Machine-learning estimates, not calculations

1. tetragonal ZrSiSe (001)/oP10-CrB4 (100) interface: estimated r²SCAN+rVV10 work of separation W_sep 2.1 J/m²
2. fcc Au (110)/cubic RuAl (110) interface: estimated r²SCAN+rVV10 work of separation W_sep 3.3 J/m²